Estimates, from a fitted model

Datasheet — cubic Ti0.037Cr0.963 (Im-3m, cubic)
ML-estimated lattice constant a ........ 0.4262 nm
Datasheet — hexagonal Nb2(CuNi)5 (P6/mmm, hexagonal)
ML-estimated lattice constant a ........ 0.3774 nm